These calculated values have been blurred a little, so none is exact

monoclinic HfO2, S-on-O substitution and a single N interstitial side by side
functional: approximate HSE06
remark: S_O–N_i(-1) can rearrange into a lower defect; S_O–N_i(-3) may not be converged; S_O–N_i can rearrange into a lower defect; a level of S_O–N_i may be missing
-1/-3 thermodynamic level below the CBM: 1.8 eV